{"formula": "MgBeSn₂As₄ (magnesium beryllium tin arsenide)", "sg": "I4̄, No. 82", "case": "Ga substituting for Sn (Ga_Sn), defect formation energy minimized over growth conditions", "xc": "ML-r2SCAN+rVV10 with HSE06 band edges", "remark": "further charges may be stable", "formation energy for EF in the middle of the band gap [eV]": 0.22}